Learned estimates of DFT results for real and hypothetical materials (not first-principles results)

Si$_{0.56}$Al$_{0.44}$O$_{1.78}$ glass by ML-HSE06 (remark: a learned potential made the glass) → estimated E$_g$ including tail states 5.78 eV
Ti in the Cu matrix (T = 400 K) by ML-r2SCAN → grain-boundary segregation free energy ΔG$_{seg}$ -0.48 eV
BaGd$_2$NiO$_5$ (001) surface (space group Immm, No. 71), from the bulk band edges by ML-r²SCAN+U → ionisation energy 4.03 eV
V$_2$PtS$_6$ bilayer by ML-r²SCAN+rVV10 (remark: this method failed a lab check) → work of adhesion (W$_{ad}$) 0.363 J/m²